# Machine-learning estimates (not first-principles results)

When a TaN(110) contact to 1L-WSi2N4 is calculated with ML-r2SCAN+rVV10, the unrelaxed work of separation is 1.11 J/m². When a Rh(111) contact to 1L-α-In2Se3 (tetrahedral In down) is calculated with ML-r2SCAN+rVV10, the unrelaxed work of separation is 1.24 J/m². We ran ML-r2SCAN+rVV10 on a Rh(111) contact to 1L-GeS and found that its unrelaxed work of separation is 2.50 J/m². We ran ML-r2SCAN+rVV10 on an AuIn2(111) contact to 1L-BiOBr and found that its unrelaxed work of separation is 0.28 J/m².